Machine-learning estimates for possibly hypothetical materials (not calculations)

Formula; Space group; Method; Remark; Result
interface between ruthenium aluminide (110) and quartz-structured silica (0001); -; ML-r2SCAN+rVV10 with HSE06 band edges; -; φBn 2.49 eV
BaSrBiSbO6; C2/c; ML-r2SCAN meta-GGA; -; formation energy -2.21 eV atom⁻¹
gallium nitride (0001)–ruthenium interface; -; ML-r2SCAN with HSE06 band edges; this method failed a lab check; φBn 1.78 eV
monolayer arsenene on Mo(111); -; ML-r2SCAN+rVV10; -; unrelaxed work of adhesion 4.41 J/m^2
triclinic C18H17N3O2; P-1; ML-r2SCAN+rVV10, averaged at 300 K; -; avg. mh* 9.9 mₑ
amorphous B34Ca33Al25Zr8 oxide; -; ML-r2SCAN+rVV10; a learned potential made the glass; modulus of elasticity in tension 77 GPa
stack with a mixed oxide of molybdenum (50%) and zirconium (50%) between amorphous SiO2 and amorphous HfO2; -; ML-r2SCAN meta-GGA; "a learned potential made the glass; this method failed a lab check; the HfO2 is largely crystalline"; threshold voltage shift -0.177 V
trigonal Cs3Li2ScF8; P-3m1; ML-r2SCAN meta-GGA; -; high-frequency dielectric constant ε∞ 2.21